Estimates, from a fitted model

Each compound, then its ML-estimated maximum zone-centre phonon frequency [cm⁻¹]
Ba₂NaClO₆, 843
MgRu₂PbO₆, 693
CsNb4N7, 868
SrSc₂P₂, 338
NaFeS₂O₈, 1265
Ba₂FeO₃, 553
Al₂NiS₄, 517
Ti(WS₄)₂, 544
Ni₀.₇₄Cu₁.₂₆PdO₄, 629
In0.55Ga0.45N, 681
GaPd2O2, 594
GaAg(PS₃)₂, 589
TbCr₃(BO₃)₄, 1318
V2S3O11, 1220
InO, 505
Pb₀.₄₈Sn₀.₅₂Se, 68.3
SiB₀.₀₈C₀.₉₂, 946
KRb₂BiCl₆, 261
Ba3MgGe2O8, 809
TiFeBi0.9Gd0.1PbO6, 710
NaZn4P3, 331
CaRhSi₃, 402
SmAlSc, 265
Nd2(WSe4)3 [C2/c], 310